## PdIr2TiNd2O11 [Fd-3m, No. 227]
ML-r2SCAN results
remark: 4f moments left out
d ln μ/d ln V of the magnetic moment μ: 0.58

## Mo7Ga14ZnSc7Dy [I4mm, No. 107]
ML-r2SCAN results
remark: 4f moments left out
d ln μ/d ln V of the magnetic moment μ: 3.84

## Mn3Fe2Si3Mo6O22 [Pmn21, No. 31]
ML-r2SCAN+U results
d ln μ/d ln V of the magnetic moment μ: 0.17

## CrPtO4 [C2/m]
ML-r2SCAN+U results
d ln μ/d ln V of the magnetic moment μ: 0.64

## MgCuTiP3O12 [R3c, No. 161]
ML-r2SCAN results
d ln μ/d ln V of the magnetic moment μ: 0.01

## HfCr2Te4 [C2/m]
ML-r2SCAN+rVV10 results
d ln μ/d ln V of the magnetic moment μ: 0.46

## CrBi4As3Pd3Se2 [Immm]
ML-r2SCAN results
d ln μ/d ln V of the magnetic moment μ: 0.67

## AuVTe4 [Cm, No. 8]
ML-r2SCAN+rVV10 results
d ln μ/d ln V of the magnetic moment μ: 0.72

## Cd3Mn7Ti7ZrSi14 [Cmmm, No. 65]
ML-r2SCAN results
d ln μ/d ln V of the magnetic moment μ: 2.36

## Sn3Ce2O9 [P-1, No. 2]
ML-r2SCAN+U results
d ln μ/d ln V of the magnetic moment μ: 0.11

## Pt3CoLa4 [Pmm2, No. 25]
ML-r2SCAN results
d ln μ/d ln V of the magnetic moment μ: 1.53

## CoRu2 [Pmmn]
ML-r2SCAN results
d ln μ/d ln V of the magnetic moment μ: 3.26